These calculated values have been blurred a little, so none is exact

- baddeleyite-type hafnium dioxide, Sr-on-Hf substitution paired with a Lu-on-Hf substitution (SrHf–LuHf): approximate HSE06 (remark: the host may rearrange around Lu_Hf–Sr_Hf(0); the host may rearrange around Lu_Hf–Sr_Hf(-1)) (−1/0) level relative to the valence band maximum 1.61 eV
- monoclinic zirconium oxide [P2_1/c, No. 14], Y-on-Zr substitution paired with a Ti-on-Zr substitution (YZr–TiZr): approximate HSE06 (remark: the host may rearrange around Ti_Zr–Y_Zr(+1)) (0/+1) level relative to the valence band maximum 0.11 eV